Properties predicted by machine learning for known or invented materials (not calculations):

| Crystal | Theory | Interface energy [J/m²] |
|---|---|---|
| TaPd3 on AlGaAs2(001) | ML-r²SCAN | 0.63 |